According to ML-r²SCANh, trigonal BaO6Sb2 (P-31m, No. 162) has a static k value of 9.
At the ML-r²SCAN level, monoclinic CaGe2Se7Ti (C2, No. 5) shows a static k value of 21.
According to ML-r²SCAN and HSE06, monoclinic Cu2V2O7 (copper vanadium oxide) (C2/m, No. 12) has a static k value of 12.
At the ML-r²SCAN+U and HSE06 level, triclinic InCrF3 (indium chromium fluoride) (P-1, No. 2) shows a static k value of 13.
According to ML-HSE, monoclinic Be2FMg3N3 (P2_1/m, No. 11) has a static k value of 14.
At the ML-r²SCAN+U and HSE06 level, monoclinic Ca2H6MnO6 (Cm, No. 8) shows a static k value of 11.
According to ML-r²SCAN, trigonal Bi20Mg5O14S21 (P-3m1, No. 164) has a static k value of 76.
According to ML-r²SCAN+rVV10 and PBEsol+U, orthorhombic AuCuGeSe3 (Pna2_1, No. 33) has a static k value of 15.
At the ML-r²SCAN and PBEsol+U level, Zn8TeSe2S5 (I-4) shows a static k value of 10.
At the ML-r²SCAN+U and HSE06 level, tetragonal O10Se3Sr4 (I4/mmm, No. 139) shows a static k value of 34.
At the ML-r²SCAN+U and HSE06 level, monoclinic Cs4FeRuO6 (cesium iron ruthenium oxide) (C2, No. 5) shows a static k value of 14.
According to ML-r²SCAN and HSE06, tetragonal Al2TiO6 (aluminum titanium oxide) (P4_2/mnm, No. 136) has a static k value of 20.
According to ML-r²SCAN and r²SCAN+rVV10, Na3VTe4 (P-43m) has a static k value of 7.
According to ML-r²SCAN, monoclinic TlZnVO4 (thallium zinc vanadium oxide) (P2_1, No. 4) has a static k value of 15.
At the ML-r²SCAN and HSE06 level, triclinic Cs3KHf2O6 (cesium potassium hafnium oxide) (P-1, No. 2) shows a static k value of 11.
According to ML-r²SCAN and r²SCAN+rVV10, RhS6F2 (C2/m) has a static k value of 7.